- CuHgSeBr (Pmma), F on Se's site: ML-r2SCAN+rVV10 with HSE06 band edges (remark: further charges may be stable) acceptor ionization energy (0/1−) 0.9 eV
- MgTe2 (Pa-3), N on Te's site: ML-r2SCAN+rVV10 with HSE06 band edges (remark: further charges may be stable) acceptor ionization energy (0/1−) 0.1 eV
- hexagonal molybdenum sulfoselenide (P6₃mc, #186), N replacing Se (N_Se): ML-r2SCAN+rVV10 with HSE06 band edges (remark: further charges may be stable) acceptor ionization energy (0/1−) 0.2 eV
- cubic boron nitride (F4̄3m, #216), Be replacing B (Be_B): ML-hybrid DFT (HSE06) (remark: further charges may be stable) acceptor ionization energy (0/1−) 0.1 eV
- trigonal silicon(IV) oxide (P3₂21, #154), Sn replacing Si (Sn_Si): ML-DFT (r2SCAN) (remark: further charges may be stable) acceptor ionization energy (0/1−) 6.3 eV
- rhombohedral tribarium diarsenate (R3̄m, #166), K replacing Ba (K_Ba): ML-hybrid DFT (HSE06) (remark: further charges may be stable) acceptor ionization energy (0/1−) 0.7 eV
- monoclinic HgCu₂SiTe₃Se (Cm, #8), Al replacing Si (Al_Si): ML-hybrid DFT (HSE06) (remark: further charges may be stable) acceptor ionization energy (0/1−) 0.0 eV
- triclinic SnZnCu₂SeS₃ (P1, #1), Ga replacing Sn (Ga_Sn): ML-r2SCAN with HSE06 band edges (remark: further charges may be stable) acceptor ionization energy (0/1−) 0.0 eV
- tetragonal Sc₂Sr₃O₆ (I4/mmm, #139), Li replacing Sr (Li_Sr): ML-r2SCAN with HSE06 band edges (remark: further charges may be stable) acceptor ionization energy (0/1−) 0.6 eV
- orthorhombic ruthenium ditelluride (Pnnm, #58), Se replacing Te (Se_Te): ML-hybrid DFT (HSE06) (remark: further charges may be stable) acceptor ionization energy (0/1−) 0.9 eV
- orthorhombic TaMg₂N₃ (Cmc2₁, #36), N interstitial (Nᵢ): ML-hybrid DFT (HSE06) (remark: further charges may be stable) acceptor ionization energy (0/1−) 2.5 eV
- YAsO4 (I41/amd), Sc on Y's site: ML-r2SCAN with HSE06 band edges (remark: further charges may be stable) acceptor ionization energy (0/1−) 5.8 eV
- monoclinic ScYO₂Se (P2₁/m, #11), vanadium replacing Sc: ML-r2SCAN with HSE06 band edges (remark: further charges may be stable) acceptor ionization energy (0/1−) 2.2 eV
- monoclinic Ba₂B₄Se₁₃ (P2₁/c, #14), N replacing Se (N_Se): ML-r2SCAN with HSE06 band edges (remark: further charges may be stable) acceptor ionization energy (0/1−) 0.8 eV
- tetragonal TiSrLi₂S₄ (I4̄2m, #121), Sr-on-Ti antisite defect (Sr_Ti): ML-hybrid DFT (HSE06) (remark: further charges may be stable) acceptor ionization energy (0/1−) 1.1 eV
- tetragonal GaInN₂ (I4̄2d, #122), Sn replacing In (Sn_In): ML-DD-RSH-CAM (remark: further charges may be stable) acceptor ionization energy (0/1−) 2.3 eV
- cubic ZnCd₃Te₄ (P4̄3m, #215), Fe replacing Zn (Fe_Zn): ML-DD-RSH-CAM (remark: further charges may be stable) acceptor ionization energy (0/1−) 2.0 eV
- monoclinic H₆TeO₆ (P2₁/c, #14), H interstitial (Hᵢ): ML-r2SCAN with HSE06 band edges (remark: further charges may be stable) acceptor ionization energy (0/1−) 3.8 eV
- triclinic Ti₃La₄O₁₂ (P1, #1), La interstitial (Laᵢ): ML-hybrid DFT (HSE06) (remark: further charges may be stable) acceptor ionization energy (0/1−) 4.3 eV
- Ca5Sc6O14 (Cmc21), Sc vacancy: ML-hybrid DFT (HSE06) (remark: further charges may be stable) acceptor ionization energy (0/1−) 1.1 eV
- orthorhombic Sn₇TiO₁₆ (Immm, #71), N replacing O (N_O): ML-r2SCAN with HSE06 band edges (remark: further charges may be stable) acceptor ionization energy (0/1−) 2.3 eV
- ScInO3 (R-3), Mg on Sc's site: ML-r2SCAN with HSE06 band edges (remark: further charges may be stable) acceptor ionization energy (0/1−) 1.0 eV
- beta-Al₂Ca₃N₄, Ti replacing Al (Ti_Al): ML-hybrid DFT (HSE06) (remark: further charges may be stable) acceptor ionization energy (0/1−) 3.6 eV
- orthorhombic SnMg₄O₅ (Cmcm, #63), Y replacing Mg (Y_Mg): ML-hybrid DFT (HSE06) (remark: further charges may be stable) acceptor ionization energy (0/1−) 2.5 eV